Surrogate-model predictions

CdCl2(0001)/PtF4(110) by estimated r2SCAN+rVV10 -> work per unit area to separate the interface into two free surfaces 0.19 J/m2
Pd3Te2(010)/CoGa(110) by estimated r2SCAN+rVV10 -> work per unit area to separate the interface into two free surfaces 2.22 J/m2